A fitted model's guesses for real and hypothetical materials

ML-DFT (r2SCAN) predicts that orthorhombic Ga3Co (Pmmm) has a mean linear CTE at 300 K of 13.5 ×10⁻⁶ K⁻¹.